At the ML-DFT (r2SCAN) level, orthorhombic Hf3Np3Co16Si3Pt6 (space group Immm) shows an average linear thermal expansion coefficient at 300 K of 10.2 ppm/°C.
According to ML-r²SCAN+rVV10, quasi-harmonic to first order, hexagonal Pt26AuBi9 (space group P6_3/mcm) has a r2SCAN-calculated average linear thermal expansivity at T = 300 K of 10.8 ppm/°C.
According to ML-DFT (r2SCAN), tetragonal Zr4AgIn5 (space group P4/mmm) has an average linear thermal expansion coefficient at 300 K of 12.0 ppm/°C.
At the ML-r²SCAN+rVV10, quasi-harmonic to first order level, Cs3K3Al2P10 (space group C2/m) shows a r2SCAN-calculated average linear thermal expansivity at T = 300 K of 21.9 ppm/°C.
At the ML-r²SCAN, quasi-harmonic to first order level, monoclinic Na3Ba3GaAs4 (space group P2/m) shows a r2SCAN-calculated average linear thermal expansivity at T = 300 K of 19.4 ppm/°C.
At the ML-DFT (r2SCAN) level, orthorhombic BaGa2Al2O7 (space group Cmcm) shows an average linear thermal expansion coefficient at 300 K of 4.6 ppm/°C.
At the ML-r²SCAN, quasi-harmonic to first order level, orthorhombic MgZr9Cd2Cu15Ni6 (space group Pnma) shows a r2SCAN-calculated average linear thermal expansivity at T = 300 K of 11.9 ppm/°C.
At the ML-r²SCAN, quasi-harmonic to first order level, YRhAl2 (space group Fmm2) shows a r2SCAN-calculated average linear thermal expansivity at T = 300 K of 10.1 ppm/°C.
At the ML-r²SCAN+rVV10, quasi-harmonic to first order level, LiRhP2S6 (space group P-31c) shows a r2SCAN-calculated average linear thermal expansivity at T = 300 K of 14.5 ppm/°C.
According to ML-DFT (r2SCAN), monoclinic RbNiPaTe3 (space group P2_1/m) has an average linear thermal expansion coefficient at 300 K of 19.9 ppm/°C.
According to ML-DFT (r2SCAN), triclinic SrYAgSe2S (space group P-1) has an average linear thermal expansion coefficient at 300 K of 15.1 ppm/°C.
According to ML-r²SCAN, quasi-harmonic to first order, TiSc2Li3 (space group C2/m) has a r2SCAN-calculated average linear thermal expansivity at T = 300 K of 19.4 ppm/°C.